README: all listed values are machine-learned estimates of what the stated method would give and should not be cited as calculations or measurements. Some random noise has been added.

Within ML-HSE06, the binding energy for neutral defects (isolated defects minus complex) for Cr_Sn–Mn_i in rutile SnO2 comes to 3.4 eV.
Within ML-HSE06, the pairing energy for neutral pair from neutral constituents (positive = bound) for S on F's site next to interstitial Pt in CaF2 (Fm-3m) comes to 7.3 eV.
For the complex binding energy (positive = bound) for neutral defects for a defect pair of an interstitial Ta atom and F on the O site in rutile tin dioxide, the ML-HSE06 value is -0.7 eV.
With the ML-HSE06 functional, the binding energy (positive if they attract) (between neutral defects) for the Sc–Li complex (Sc_i–Li_i) in zircon (ZrSiO4) works out to about -0.43 eV.
In the ML-HSE06 description of the Va_{C}–Re_{C} complex in cubic C (Fd-3m), the pair binding energy (neutral pair from neutral constituents, energy released on pairing) is 7.6 eV.
In the case of B on Al's site next to Fe on Al's site in α-Al2O3 (R-3c), the complex binding energy (positive means attraction) for neutral defects from ML-HSE06 is 1.2 eV.
Estimated binding energy for neutral defects (positive means attraction) for the carbon-titanium pair (C_Zn–Ti_i) in cubic zinc(II) selenide (ML-HSE06): 4.3 eV.
System: H in an interstitial position complexed with a Zr dopant on a Zn site (H_{i}–Zr_{Zn}) in zinc-blende ZnTe; functional: ML-HSE06; binding energy (positive if they attract) (between neutral defects): about 1.9 eV.
In the case of a vacancy of C next to interstitial Hf in 3C-SiC (F-43m), the pair binding energy (positive if bound) for neutral pair from neutral constituents from ML-HSE06 is 4.2 eV.
In the ML-HSE06 description of Bi on W's site next to interstitial N in 2H-WS2 (P63/mmc), the binding energy (positive if they attract) (between neutral defects) is 0.7 eV.
If ML-HSE06 is used for the titanium–selenium complex (Ti_i–Se_Sb) in zincblende GaSb (F-43m), the resulting binding energy of the complex for neutral defects (energy cost of separating the pair) is about 0.56 eV.
